ML-r2SCAN+rVV10 predicts that La4Ni2CeS8 (I-4, #82) has a modulus of rigidity of 36.6 GPa. ML-r2SCAN+rVV10 predicts that Sr2Cu5Mg5 (Amm2, #38) has a modulus of rigidity of 23.3 GPa. ML-r2SCAN meta-GGA gives Ca3Co4As4 (I-43m, #217) a modulus of rigidity of 54 GPa. ML-r2SCAN meta-GGA predicts that La4Nd2Y2InGa (C2/m, #12) has a modulus of rigidity of 21.1 GPa. ML-r2SCAN meta-GGA gives AlLi4Se8 (F-43m) a modulus of rigidity of 7.8 GPa. ML-r2SCAN+rVV10 gives Li4TiSi2Te3S4 (I-42m) a modulus of rigidity of 12.4 GPa. ML-r2SCAN meta-GGA gives Ir2MoO7 (Cmc21, #36) a modulus of rigidity of 84 GPa. ML-r2SCAN meta-GGA gives ScRhPd2 (P4/mmm, #123) a modulus of rigidity of 69 GPa. ML-r2SCAN meta-GGA predicts that Ta3Nb10Cr4C2N19 (Cmce, #64) has a modulus of rigidity of 194 GPa. ML-r2SCAN meta-GGA predicts that ScOF (P41212) has a modulus of rigidity of 61 GPa. ML-DFT (PBEsol) gives ZrBV (P-62m, #189) a modulus of rigidity of 102 GPa. ML-r2SCAN meta-GGA predicts that CrPd3Pt12 (P4/mmm, #123) has a modulus of rigidity of 70 GPa.